Output of a DFT surrogate for known or invented materials.

Task: estimate the ML-DFT-r2SCAN result for the (0001) surface of V4AlC3 (P63/mmc).
Answer: adsorption energy E_ads of S at the r2SCAN level -3.42 eV

Task: estimate the ML-DFT-r2SCAN result for the (110) surface of RhGa (Pm-3m).
Answer: adsorption energy E_ads of O at the r2SCAN level 0.70 eV

Task: estimate the ML-RPBE result for the (010) surface of BiGaO3 (Ibca).
Answer: RPBE ΔE_ads(*O) 2.96 eV

Q: What does ML-RPBE give for the (31-1) surface plane of monoclinic FePd6Zn5 (C2/m)?
A: The RPBE ΔE_ads(*H) is -0.26 eV.

Task: estimate the ML model of the study of adsorption in HSE06 (starting from r2SCAN's structures) result for the (11-20) surface plane of rhombohedral SnMo6P8 (R-3).
Answer: E_ads(S) from HSE06 -1.09 eV

Task: estimate the ML-DFT-r2SCAN result for the (0001) surface of Pd2AgAu (R3m).
Answer: adsorption energy E_ads of O at the r2SCAN level 2.53 eV

Task: estimate the ML model of the study of adsorption in HSE06 (starting from r2SCAN's structures) result for the (212) surface of Hf7N8 (P-1).
Answer: E_ads(H) from HSE06 -0.37 eV

Task: estimate the ML model of the study of adsorption in HSE06+D4 (starting from r2SCAN's structures) result for the (10-10) surface plane of hexagonal Hf4MnAlMo4C3N3 (P6_3/mmc).
Answer: energy of adsorption of hydrogen from D4-corrected HSE06 -0.95 eV

Task: estimate the ML-DFT-r2SCAN result for the (010) surface plane of monoclinic Sr3Y6ScN2O3 (Cm).
Answer: adsorption energy E_ads of H at the r2SCAN level -1.11 eV

Q: What does ML-RPBE give for the (110) surface plane of cubic Ca2Co2O7 (Fd-3m)?
A: The RPBE ΔE_ads(*O) is 2.08 eV.

Q: What does ML-RPBE give for the (100) surface plane of tetragonal ordered YIn0.25Al0.75 (P4/mmm)?
A: The ΔE_ads(CH3) at the RPBE level is 0.15 eV.

Task: estimate the ML-RPBE result for the (111) surface of ScNi4Pd (F-43m).
Answer: RPBE ΔE_ads(*H) -0.62 eV